Sr2LaGe9 (R-3m)
functional: ML-r²SCAN
bulk elastic modulus: 58 GPa

ZrGa₂TeO₈ (#65)
functional: ML-r2SCAN+U and HSE06
low-frequency dielectric constant: 20.1

CsKCrO₄ (#11)
functional: ML-r²SCAN
mh*: 9.4 m_e

HfPtGa (P-62c), (0001) surface
functional: ML-r²SCAN
WF: 4.00 eV

cubic AlP (110)/cubic YNiBi (110) interface
functional: ML-r2SCAN+rVV10 with HSE06 band edges
valence band lineup (AlP measured from YNiBi): -1.46 eV

Mo₄CH₂ (#55)
functional: ML-r²SCAN
bulk elastic modulus: 295 GPa

YSi₄Ru (#12)
functional: ML-r²SCAN
plasma frequency: 3.39 eV

MgS₁₋ₓSeₓ (x = 0.0625)/ZnₓCd₁₋ₓS (x = 0.625) heterojunction (substrate: GaAs(110))
functional: ML-HSE06 + spin-orbit coupling
remark: this method failed a lab check
conduction band lineup (Zn₀.₆₂₅Cd₀.₃₇₅S measured from MgS₀.₉₃₇₅Se₀.₀₆₂₅): -0.95 eV

BeB16N16 (P3m1), at 300 K
functional: ML-r²SCAN
isotopically pure lattice thermal conductivity: 183 W/m·K

NbWO4 (I41md), O migration by the interstitial mechanism, path: the easiest
functional: ML-r2SCAN+rVV10 on a learned potential's paths
activation barrier for hopping: 0.56 eV

half-Heusler ThNiSn (110)/orthorhombic AgCu₂PS₄ (110) interface
functional: ML-r2SCAN+rVV10 with HSE06 band edges
valence band lineup (ThNiSn measured from AgCu₂PS₄): 0.91 eV

Zn3Po3Ge2S2 (C222)
functional: ML-r2SCAN+rVV10
predicted bandgap energy: 0.04 eV